crystal, functional, remark, work of separation per unit area [J/m²]
P63/mmc Ti3Al(0001) on F-43m ZnS(110), ML-r2SCAN+rVV10, this method failed a lab check, 2.2
R-3m Ba3P2O8(0001) on F-43m CdS(100), ML-r2SCAN+rVV10, this method failed a lab check, 0.5
Ta2AlC(0001) (P63/mmc) on top of LaRu2(110) (Fd-3m), ML-r2SCAN+rVV10, this method failed a lab check, 4.7
"Zn2SiO4(11-20) (R-3) on top of La3TaO7(100) (Cmcm), fit 2", ML-r2SCAN+rVV10, this method failed a lab check, 1.5
"BaSiN2(010) (Cmce) on top of NiF2(100) (P42/mnm), fit 2", ML-r2SCAN+rVV10, this method failed a lab check, 0.6
C2/c Li3TaO4(001) on P-43m Cu3NbSe4(100), ML-r2SCAN+rVV10, this method failed a lab check, 0.8
CrB4(001) (Pnnm) on top of Y2Ti2O7(100) (Fd-3m), ML-r2SCAN+rVV10, this method failed a lab check, 1.5
V3Ge(110) (Pm-3n) on top of MgS(100) (Fm-3m), ML-r2SCAN+rVV10, this method failed a lab check, 1.9
Cu2O(111) (Pn-3m) on top of InSb(110) (F-43m), ML-r2SCAN+rVV10, this method failed a lab check, 1.2
Fm-3m PrN(100) on F-43m CuI(110), ML-r2SCAN+rVV10, this method failed a lab check, 0.7
GaAs(110) (F-43m) on top of NaYS2(0001) (R-3m), ML-r2SCAN+rVV10, this method failed a lab check, 0.2
"Fm-3m TaN(100) on Fm-3m ZrO2(111), fit 2", ML-r2SCAN+rVV10, this method failed a lab check, 1.8